1. Y2SiO5 in C2/c, (10-1) surface: ML-r2SCAN meta-GGA adsorption energy of N by r2SCAN 2.24 eV
2. BaGa4O7 in P63/mmc: ML-r2SCAN meta-GGA bulk modulus 155 GPa
3. monoclinic C₆H₁₃CdNO₉ in P2₁, monoclinic: ML-HSE06 hybrid DFT electronic permittivity 2.42
4. amorphous C41Al38Ti21 oxide: ML-r²SCAN+rVV10 (remark: a learned potential made the glass) formation energy -2.80 eV/atom
5. LiBr(100) (Fm-3m)/PdSe₂(001) (Pbca) junction: ML-r²SCAN+rVV10 (remark: this method failed a lab check) work of separation 0.30 J/m²
6. monoclinic Sb₂O₃ (11-2) in P2₁/c, monoclinic, from the bulk band edges: ML-r²SCAN+rVV10 ionization potential 5.63 eV
7. P3121 Te(10-10) on P2/c YTaO4(001): ML-r²SCAN+rVV10 with HSE06 band edges valence offset (film less substrate) 3.71 eV
8. interface between ZrGa₂ and 3C-SiC(110): ML-r2SCAN meta-GGA interface energy 2.29 J/m²
9. orthorhombic Ta₆₃TiZn₈Co₂ (230) in Pbam, orthorhombic: ML-r2SCAN meta-GGA adsorption energy of H by r2SCAN -1.15 eV
10. monolayer HfSe2 on VTe2: ML-r²SCAN+rVV10 with HSE06 band edges (remark: this method failed a lab check) electron barrier 0.27 eV
11. Fe(110) bonded to SnO₂(100): ML-r²SCAN+rVV10 with HSE06 band edges electron barrier -0.39 eV
12. cubic Ca₄As₂Te (211) in Fd-3m, cubic: ML-r²SCAN+rVV10 surface energy 0.75 J/m²
13. amorphous As8Ge7Te85: ML-HSE06 hybrid DFT (remark: a learned potential made the glass) estimated gap without tail states 1.19 eV
14. TiAl(001) (P4/mmm)/Mg₄Ta₂O₉(0001) (P-3c1) interface: ML-r²SCAN+rVV10 with HSE06 band edges (remark: this method failed a lab check) electron barrier 0.83 eV
15. Pb2MoO5 in C2/m, carriers: holes: ML-HSE06 with spin-orbit coupling where it matters, averaged at 300 K, over all directions mean hole mass in HSE06 1.80 mₑ
16. YZrN2 in I41/amd: ML-DFT (PBEsol) bulk modulus 223 GPa
17. amorphous Al55As45 oxynitride with 34% N: ML-r2SCAN meta-GGA (remark: a learned potential made the glass) formation energy -1.99 eV/atom
18. Mg6MnFeO8 in P4/mmm, O vacancy: ML-HSE06 hybrid DFT (remark: further charges may be stable) transition level above valence band (+1/0) 1.52 eV
19. interface between a-Ca₀.₆Si₀.₄O₁.₀₂N₀.₂₅ and GaN: ML-r²SCAN with hybrid band edges (remark: a learned potential made the glass; this method failed a lab check) electron barrier 1.97 eV
20. Ni12Pt4Ge10BAs5 in P1: ML-r²SCAN-L estimated band gap 0.00 eV
21. rhombohedral Ca₂Rh₃Au in R-3m, rhombohedral: ML-DFT (PBEsol) bulk modulus 133 GPa
22. ScCu2Ga in Fm-3m, neutral Sc vacancy, Sc-rich: ML-r2SCAN meta-GGA formation energy 1.37 eV
23. monoclinic KNaCeFe₂O₆ in Cc, monoclinic: ML-r²SCAN+U hole mass 3.14 m_e
24. rhombohedral Sc₂ZrRe₃ (11-20) in R-3m, rhombohedral: ML-r2SCAN meta-GGA surface energy 2.48 J/m²